Estimates, from a fitted model

For each compound: ML-estimated thermal conductivity [W/(m K)]; ML-estimated Debye temperature [kelvin]; ML-estimated melting point [K]
Al0.85Ga0.15V4S8 is 2.3 413 1600
Ni8Sn3Ge is 22 301 1300
CrGa2Se9Tb3 is 0.8 234 1400
BaZr2Bi is 3.6 186 1700
NdTl9S6 is 0.50 126 910
Er2Ge2Te7 is 0.8 172 1100
K2RbOsBr7 is 0.55 123 720
Zn3In2Ge3O12 is 4.7 465 1800
RbNi2Cd9 is 30 195 850
NiSb3 is 21 239 950
Cu3NbS3.81Se0.19 is 3.5 289 1400
Zn0.01Cu0.99O is 6.5 335 1400
Al2Pd3F8 is 17 380 1000
MgSi0.25Ge0.75N2Yb0.02O0.03 is 11 692 1900
MgTiCaO4 is 3.1 638 2000
cubic Tb1.3Dy0.7O3 (#229) is 4.5 388 2500
Er0.15Tb2.85S4 is 2.2 279 2000
Bi0.96Sb0.04 is 9 122 540
Ag3SiP7 is 1.6 326 1100
Li3LaSb1.7P0.3 is 2.0 313 1400
BaAl2GeS6 is 1.0 292 1300
LiFeSiO4 is 5.4 639 1400
ZrCrNi is 6.2 352 1500
rhombohedral InCu9Te5 (#167) is 1.4 204 1100